Machine-learning estimates, not calculations

| crystal | method | remark | result |
|---|---|---|---|
| Pt(001) on Na2O(111) (antifluorite structure) | surrogate r2SCAN+rVV10 | this method failed a lab check: a work of adhesion's change between two substrates | separation work 0.8 J/m2 |
| Ti3B4 (001) on YCuO2 (10-10) | surrogate r2SCAN+rVV10 | this method failed a lab check: work of separation | ideal work of separation (W_sep) 1.8 J/m2 |
| Cmce KO(010) on C2/c Y2SiO5(10-1) | surrogate r2SCAN+rVV10 | - | ideal work of separation (W_sep) 1.1 J/m2 |
| MoB (001) on cubic C (111) | surrogate r2SCAN+rVV10 | this method failed a lab check: work of separation | ideal work of separation (W_sep) 5.3 J/m2 |
| Mo (100) on Tm (10-10) | surrogate r2SCAN+rVV10 | - | ideal work of separation (W_sep) 3.5 J/m2 |
| Ti2C (100) on MgSiAs2 (101) | surrogate r2SCAN+rVV10 | this method failed a lab check: work of separation | ideal work of separation (W_sep) 2.3 J/m2 |
| TiSi (110)–Mo (110) interface | surrogate r2SCAN+rVV10 | this method has passed no lab check, and failed one on pairs that react | separation work 3.9 J/m2 |
| LiF (110)–Pd (111) interface | surrogate r2SCAN+rVV10 | this method failed a lab check: a work of adhesion's change between two substrates | separation work 0.7 J/m2 |
| P63/mmc Co(10-11) on Cmcm BaPd(010) | surrogate r2SCAN+rVV10 | - | ideal work of separation (W_sep) 1.8 J/m2 |
| ScB12 (110) on cubic ZnS (100) | surrogate r2SCAN+rVV10 | this method failed a lab check: work of separation | ideal work of separation (W_sep) 1.7 J/m2 |
| TiIr3 (100) on Mo (110) | surrogate r2SCAN+rVV10 | - | ideal work of separation (W_sep) 5.9 J/m2 |
| Nb3B2 (110) on TaGe2 (0001) | surrogate r2SCAN+rVV10 | - | ideal work of separation (W_sep) 4.2 J/m2 |
| SrRuO3 (010) on Ir3Si4 (100) | surrogate r2SCAN+rVV10 | - | ideal work of separation (W_sep) 3.9 J/m2 |
| Pt5Se4 (001) on KAuO2 (011) | surrogate r2SCAN+rVV10 | this method failed a lab check: work of separation | ideal work of separation (W_sep) 0.7 J/m2 |
| Fm-3m NiSi2(111) on Pm-3m Ti3AlC(111) | surrogate r2SCAN+rVV10 | - | ideal work of separation (W_sep) 3.4 J/m2 |
| P-62m Pd2Si(10-10) on Ama2 Sr2SnS4(010) | surrogate r2SCAN+rVV10 | this method failed a lab check: work of separation | ideal work of separation (W_sep) 0.8 J/m2 |